Learned estimates of DFT results for known or invented materials (not calculations)

According to ML-r²SCAN, amorphous SiO2/HfO2 with an oxide layer of 75% P and 25% Li (remark: a learned potential made the glass; this method failed a lab check; the HfO2 is largely crystalline) has a Vth change of -0.706 V.

At the ML-r²SCAN level, a-SiO2/a-HfO2 (oxide layer: 75% Be + 25% Ga) (remark: a learned potential made the glass; this method failed a lab check; the HfO2 is largely crystalline) shows a Vth change of 0.136 V.

According to ML-r²SCAN, a-SiO2/a-HfO2 (oxide layer: 75% In + 25% Ta) (remark: a learned potential made the glass; this method failed a lab check; the HfO2 is largely crystalline) has a Vth change of -0.116 V.

At the ML-r²SCAN level, a-SiO2/a-HfO2 (oxide layer: 75% Tb + 25% Yb) (remark: a learned potential made the glass; this method failed a lab check; the HfO2 is largely crystalline) shows a Vth change of -0.389 V.

At the ML-r²SCAN level, amorphous SiO2/HfO2 with an oxide layer of 50% Ti and 50% In, at 3.6×10¹⁴ cations/cm² (remark: a learned potential made the glass; this method failed a lab check; the HfO2 is largely crystalline) shows a Vth change of -0.095 V.

According to ML-r²SCAN, a-SiO2/a-HfO2 (oxide layer: 75% Tb + 25% Li) (remark: a learned potential made the glass; this method failed a lab check; the HfO2 is largely crystalline) has a Vth change of -0.589 V.

According to ML-r²SCAN, a-SiO2/a-HfO2 (oxide layer: 75% Po + 25% Ba) (remark: a learned potential made the glass; this method failed a lab check; the HfO2 is largely crystalline) has a Vth change of -1.049 V.

According to ML-r²SCAN, a-SiO2/a-HfO2 (oxide layer: 75% Ge + 25% Pm) (remark: a learned potential made the glass; this method failed a lab check; the HfO2 is largely crystalline) has a Vth change of -0.183 V.

At the ML-r²SCAN level, the a-SiO2/a-HfO2 interface with TbO_x interlayer (Tb dose 10.9×10¹⁴ cm⁻²) (remark: a learned potential made the glass; this method failed a lab check; the HfO2 is largely crystalline) shows a Vth change of -0.410 V.

At the ML-r²SCAN level, a-SiO2/a-HfO2 (oxide layer: 75% Cs + 25% Sm) (remark: a learned potential made the glass; this method failed a lab check; the HfO2 is largely crystalline) shows a Vth change of -1.802 V.

At the ML-r²SCAN level, a-SiO2/a-HfO2 (oxide layer: 50% Mo + 50% P) (remark: a learned potential made the glass; this method failed a lab check; the HfO2 is largely crystalline) shows a Vth change of -0.358 V.

At the ML-r²SCAN level, a-SiO2/a-HfO2 (oxide layer: 75% Ac + 25% Ag) (remark: a learned potential made the glass; this method failed a lab check; the HfO2 is largely crystalline) shows a Vth change of -0.802 V.